Properties predicted by machine learning for known or invented materials (not simulated directly):

CoAl(110) coating on anti-rutile-structured Ti2N(111)
functional: ML-r2SCAN+rVV10
remark: this method failed a lab check
interfacial cleavage energy: 3.1 J m-2

Y(0001) coating on TaN-ended TaN(10−11) (tungsten carbide type)
functional: ML-r2SCAN+rVV10
remark: this method failed a lab check
interfacial cleavage energy: 3.4 J m-2

Re(0001) coating on matlockite-structured LaOBr(001)
functional: ML-r2SCAN+rVV10
remark: this method failed a lab check
interfacial cleavage energy: 0.5 J m-2

In(101) coating on Al-ended 211 MAX-structured Ta2AlC(0001)
functional: ML-r2SCAN+rVV10
remark: this method failed a lab check
interfacial cleavage energy: 1.8 J m-2

Ga(010) coating on thortveitite-structured Y2Si2O7(111)
functional: ML-r2SCAN+rVV10
remark: this method failed a lab check
interfacial cleavage energy: 0.7 J m-2

AgMg(110) on Al2O3(01−12) (corundum structure)
functional: ML-r2SCAN+rVV10
remark: this method failed a lab check
interfacial cleavage energy: 1.2 J m-2

V(110) coating on scheelite-structured LiYF4(112)
functional: ML-r2SCAN+rVV10
remark: this method failed a lab check
interfacial cleavage energy: 0.8 J m-2

Ca(111) on MoSi2(101) (molybdenum disilicide structure)
functional: ML-r2SCAN+rVV10
remark: this method failed a lab check
interfacial cleavage energy: 2.5 J m-2

Ta(110) coating on berlinite-structured GaPO4(01−12)
functional: ML-r2SCAN+rVV10
remark: this method failed a lab check
interfacial cleavage energy: 2.3 J m-2

NiAl(110) coating on monazite-structured LaPO4(010)
functional: ML-r2SCAN+rVV10
remark: this method failed a lab check
interfacial cleavage energy: 0.6 J m-2

Sr(111) coating on Hf-ended aluminium diboride-structured HfB2(0001)
functional: ML-r2SCAN+rVV10
remark: this method failed a lab check
interfacial cleavage energy: 1.9 J m-2

Mo(110) coating on molybdenum disilicide-structured WSi2(101)
functional: ML-r2SCAN+rVV10
remark: this method failed a lab check
interfacial cleavage energy: 4.5 J m-2